| Crystal | Symmetry | Case | Functional | Remark | Result |
|---|---|---|---|---|---|
| SnO2-Al2O3-In2O3 glass (molar ratio 69.3:18.3:12.4) | - | - | ML-r2SCAN with HSE06's shift | a learned potential made the glass; this method failed a lab check | estimated E_Tauc 2.65 eV |
| Al2NO5ThY | Pmc21 | - | ML-DD-r2SCANH with spin-orbit coupling | - | estimated E_gap 5.23 eV |
| ordered CuGa0.5In0.5Se2 | I-42m | - | ML-r²SCAN | - | optical dielectric constant 10.6 |
| La10Rh2Ta3 | Pc | (101) surface plane | ML-r²SCAN | - | surface energy γ 0.88 J m-2 |
| HfO7Si2Sn | C2 | B substitutional on Si, in the growth that favours it most | ML-r2SCAN with HSE06 band edges | further charges may be stable | formation energy (EF = Eg/2) 0.12 eV |
| Al8As12In3Ru | P1 | (100) surface plane | ML-r2SCAN+rVV10 | - | surface energy γ 0.94 J m-2 |
| AuPb2 deposited on AlN(000-1) | - | - | ML-r2SCAN with HSE06 band edges | this method failed a lab check | ΦBn 3.71 eV |
| AsGaO6Sr2 | I4/m | - | ML-r2SCANh | - | optical dielectric constant 3.91 |
| Cd4TeSe3 | Pmm2 | - | ML-r2SCAN and r2SCAN+rVV10 | - | optical dielectric constant 6.89 |
| Al3Au2NiPdZn | R3m | - | ML-r²SCAN | - | E_f -0.50 eV/atom |
| Th(111)/Sm(0001) stack | - | - | ML-r2SCAN+rVV10 | this method failed a lab check | W_sep 2.20 J m-2 |
| Ba2Ge3PTi4 | P-4m2 | - | ML-r²SCAN | - | intraband plasma frequency 1.94 eV |
| Be deposited on InAlP2(110) | - | - | ML-r²SCAN | - | γ_int 1.62 J m-2 |
| Br4Ga3Ru | Pnma | (102) surface plane | ML-r2SCAN+rVV10 | - | surface energy γ 0.23 J m-2 |
| amorphous SiO2/HfO2 with an oxide layer of 75% Ag and 25% Zr | - | - | ML-r²SCAN | a learned potential made the glass; this method failed a lab check; the HfO2 is largely crystalline | Vt shift -0.843 V |
| lithium manganese hydroxysulfate | P21/c | - | ML-r2SCAN+U and HSE06 | - | optical dielectric constant 2.55 |
| amorphous Zr63Si14Ga14Al9 oxide | - | - | ML-r2SCAN+rVV10 | a learned potential made the glass | modulus of elasticity 125 GPa |
| Zr6Ru7Ga16 | Fm-3m | - | ML-r²SCAN | - | bulk modulus B0 154 GPa |
| Si0.72B0.23Zr0.05O1.62N0.18 glass | - | - | ML-r2SCAN+rVV10 | a learned potential made the glass | mass density 2.33 g/cm3 |
| Ag2S3SnZn | Cc | - | ML-HSE06+D3 | - | estimated E_gap 1.84 eV |
| Al6B3FFe3KO30Si6 | R3m | migration of the F vacancy, ion charge: -1, path: the easiest | ML-HSE06 on a learned potential's paths | - | diffusion energy barrier 4.84 eV |
| interface of GaAs1−xSbx (x = 0.6875) with InxGa1−xAs (x = 0.625) (substrate: GaAs(001)) | - | - | ML-HSE06 with spin–orbit coupling | this method failed a lab check | CBM of In0.625Ga0.375As relative to GaAs0.3125Sb0.6875 -0.65 eV |
| CaHfAs2 | R-3m | (10-14) surface | ML-r²SCAN | - | surface energy γ 0.63 J m-2 |
| Cu7GaZn4 | P-1 | (1-20) surface plane | ML-LDA | - | surface energy γ 1.45 J m-2 |